These calculated values have been blurred a little, so none is exact.

The approximate r2SCAN+rVV10 with HSE06 band edges functional places the barrier height for holes going from WSSe to MoTeSe for a MoTeSe/WSSe heterobilayer (remark: this method failed a lab check: barrier for holes) at about 0.55 eV.
In the case of GaS on ZrS3 (remark: this method failed a lab check: barrier for holes), the barrier height for holes going from ZrS3 to GaS from approximate r2SCAN+rVV10 with HSE06 band edges is about -0.1 eV.
For a SnS/PtTeS heterobilayer (remark: unreliable, as it has next to no gap; this method failed a lab check: barrier for holes), approximate r2SCAN+rVV10 with HSE06 band edges gives the barrier height for holes going from PtTeS to SnS as -0.3 eV.
For a Sb2Te3/SnS2 heterobilayer (remark: unreliable, as it has next to no gap; this method failed a lab check: barrier for holes), the barrier height for holes going from SnS2 to Sb2Te3 at the approximate r2SCAN+rVV10 with HSE06 band edges level of theory is about -1.91 eV.
Evaluating the barrier height for holes going from HfS2 to MgI2 for a MgI2/HfS2 heterobilayer (remark: this method failed a lab check: barrier for holes) with approximate r2SCAN+rVV10 with HSE06 band edges gives -0.19 eV.
In this work, the barrier height for holes going from WTe2 to PtSe2 for a PtSe2/WTe2 heterobilayer (remark: this method failed a lab check: barrier for holes) at the approximate r2SCAN+rVV10 with HSE06 band edges level is 0.93 eV.
Within approximate r2SCAN+rVV10 with HSE06 band edges, the barrier height for holes going from MoSSe to phosphorene for phosphorene on MoSSe (remark: this method failed a lab check: barrier for holes) comes to about -0.15 eV.
According to approximate r2SCAN+rVV10 with HSE06 band edges, the barrier height for holes going from ZrSeS to Mo0.5W0.5S2 for Mo0.5W0.5S2 on ZrSeS (remark: this method failed a lab check: barrier for holes) equals 0.26 eV.
Using approximate r2SCAN+rVV10 with HSE06 band edges, we find that the barrier height for holes going from MoTe2 to MgAl2Se4 for MgAl2Se4 on MoTe2 (remark: this method failed a lab check: barrier for holes) is 0.3 eV.
Method: approximate r2SCAN+rVV10 with HSE06 band edges; property: barrier height for holes going from InSe to SnSe2; structure: SnSe2 on InSe (remark: this method failed a lab check: barrier for holes); value: about 0.22 eV.
Approximate r2SCAN+rVV10 with HSE06 band edges puts the barrier height for holes going from HfS2 to MoTeSe for MoTeSe on HfS2 (remark: this method failed a lab check: barrier for holes) at about -0.8 eV.
